Surrogate-model predictions

c-BN, Fe occupying one B site adjacent to the As-on-N substitution | surrogate HSE06 (remark: shallow levels aren't counted) | energy of the +3/+2 transition above the valence band top 0.06 eV
HfZrO4 in Pc, La substituting for Zr next to Be at a site normally held by Hf, an ordered alloy | ML-estimated HSE06 | binding energy (positive if they attract) (Be_Hf(0) + La_Zr(-1) → Be_Hf–La_Zr(-1)) 1.47 eV
monoclinic Ga2O3, I on the O site next to a Mo_Ga substitution | estimated HSE06 (remark: shallow levels aren't counted) | transition level above valence band (+6/+5) 0.04 eV
monoclinic HfO2, C replacing an O atom paired with Re on the Hf site | surrogate HSE06 | binding energy (positive if they attract) (C_O(+6) + Re_Hf(+2) → C_O–Re_Hf(+8)) -2.4 eV
hafnon, HfSiO4, Be_Si substitution next to Na replacing a Si atom | estimated HSE06 | binding energy (positive if they attract) (between neutral defects) 2.2 eV
hexagonal GaN, complex of substitutional As on the N sublattice and Na replacing a Ga atom | ML-HSE06 (remark: shallow levels aren't counted) | energy of the +1/0 transition above the valence band top 0.89 eV
ZB InP, scandium on the indium site paired with tin replacing an indium atom | ML-predicted HSE06 | complex binding energy for total charge +1 -0.01 eV
rutile (TiO2), nearest-neighbour configuration of B occupying one Ti site and C at a site normally held by Ti | estimated HSE06 (remark: shallow levels aren't counted) | +1/0 level relative to the VBM 0.62 eV
wurtzite ZnO, Ag_Zn-V_O pair | estimated HSE06 (remark: shallow levels aren't counted) | transition level above valence band (+1/-1) 2.01 eV
diamond cubic elemental silicon, complex formed by vanadium at an interstitial site and Mn at an interstitial site | ML-HSE | binding energy (positive if they attract) (between neutral defects) 1.29 eV
zinc-blende GaP, 0 state of Co atom at an interstitial site | surrogate HSE06 | long-range migration barrier 0.4 eV
wurtzite AlN, Ti replacing an Al atom next to a Cl_i interstitial | surrogate HSE06 (remark: shallow levels aren't counted) | -1/-2 ionization level above the VBM 5.34 eV
α-Al2O3 in R-3c, Mo on Al's site next to interstitial Na | ML-predicted HSE06 | binding energy when E_F lies at mid-gap -0.13 eV
monoclinic ZrO2, nearest-neighbour configuration of Si on the Zr sublattice and one Sb atom in place of a host Zr atom | ML-estimated HSE06 | energy released by the reaction Sb_Zr(+1) + Si_Zr(+1) → Sb_Zr–Si_Zr(+2) 0.2 eV
4H-SiC in P63mc, Cl on C's site next to Ti on C's site | surrogate HSE06 | binding energy, neutral complex from neutral partners 0.56 eV
ZnSe in F-43m, Ni migration by the vacancy mechanism, zinc-blende, on Zn's site, paired with a vacancy of Zn, charge -2 | ML-r2SCAN | migration enthalpy 1.3 eV
β-Si3N4, Sc substituting for Si paired with a Na atom at an interstitial site | ML-HSE06 (remark: shallow levels aren't counted) | transition level for +1/0 relative to the VBM 0.09 eV
TaC in Fm-3m, I migration by the vacancy mechanism, rock-salt, on Ta's site, paired with a vacancy of Ta | surrogate r2SCAN | migration barrier 4.92 eV
zinc-blende GaAs, complex of B substituting for Ga and one Co atom in an interstitial position at nearest-neighbour separation | ML-estimated HSE06 | binding energy for B_Ga(0) + Co_i(+1) → B_Ga–Co_i(+1) 0.07 eV
Nb, B atom at an interstitial site, bcc | ML-estimated r2SCAN | hopping barrier for long-range diffusion 1.12 eV
2H-WSe2 in P63/mmc, interstitial O with Sb at a site normally held by W as its nearest neighbour | estimated HSE06 | binding energy of the complex formed via Sb_W(-1) + O_i(0) → Sb_W–O_i(-1) 0.01 eV
zinc-blende CdTe, complex of Cl in place of one Te atom and Si replacing a Cd atom | ML-HSE06 (remark: shallow levels aren't counted) | ε(+3/+1) referenced to the valence band edge 0.7 eV
rutile GeO2 in P42/mnm, Zr occupying one Ge site directly beside one H atom in an interstitial position | ML-estimated HSE06 | binding energy of the neutral pair 0.14 eV
rutile SnO2, Ta at a site normally held by Sn with one As atom in place of a host Sn atom as its nearest neighbour | ML-predicted HSE06 | binding energy of the complex formed via As_Sn(-1) + Ta_Sn(+1) → As_Sn–Ta_Sn(0) 0.85 eV